crystal, symmetry, method, average interband contribution to Im(ε) in the 800–2500 nm range
AuSb2Te, "R-3m, #166", ML-r2SCAN+rVV10, 55
Co3PtIn8, "P2/m, #10", ML-r²SCAN, 30
Zr3GeIr9Os3, Cmm2, ML-r²SCAN, 50
SrSi6In, P4/mmm, ML-r²SCAN, 21
YbV7Co7Rh15, "P4/mmm, #123", ML-r²SCAN, 63
Ta2HfCu2, "P4/mbm, #127", ML-r²SCAN, 45
BaMg3Ag2, "C2/m, #12", ML-r²SCAN, 46
In2BaPd4Al3, "P-4m2, #115", ML-r²SCAN, 39
Y6Mg2Bi, "Immm, #71", ML-r²SCAN, 36
Mg7Zn3In4Rh4, P4/mbm, ML-r²SCAN, 43
TiPdCuZn, I-4m2, ML-r²SCAN, 37
LaAu3C3, "P2/m, #10", ML-r²SCAN, 19
LaPd4CuGa2, "R-3m, #166", ML-r²SCAN, 43
BaCoZn2Zr2, P21/c, ML-r²SCAN, 35
YCu3Ga2, C2/m, ML-r²SCAN, 47
La2Y2AlAgRh2, "R-3m, #166", ML-r²SCAN, 34